1. trigonal Sr2O(OH)2 (space group P-3m1): ML-r²SCAN static relative permittivity 11
2. triclinic Gd4Ti3O12 (space group P1): ML-r2SCAN and HSE06 static relative permittivity 30
3. hexagonal RbCl (space group P63mc): ML-r²SCAN static relative permittivity 4.7
4. Ba2La6MnTe4O8 (space group P21/c): ML-r2SCAN+U and HSE06 static relative permittivity 21
5. monoclinic Ba(H2AsO2)2 (space group C2/c): ML-r2SCAN and r2SCAN+rVV10 static relative permittivity 6.3
6. orthorhombic KNa4Cl5 (space group C222): ML-r²SCAN static relative permittivity 5.8
7. trigonal Ca2TiTa2WO12 (space group P3): ML-HSE static relative permittivity 20
8. Ba2ScSbO6 (space group C2/m): ML-LDA static relative permittivity 22
9. triclinic NaC3H2O3N3·H2O (space group P-1): ML-r²SCAN static relative permittivity 4.4
10. tetragonal Mg3Al4Si3As10 (space group P-4m2): ML-r2SCAN and r2SCAN+rVV10 static relative permittivity 10
11. monoclinic Sr3BiMnO6 (space group P21/c): ML-r2SCAN+U and PBEsol+U static relative permittivity 18
12. monoclinic HgZnS2 (space group Cm): ML-r²SCAN static relative permittivity 14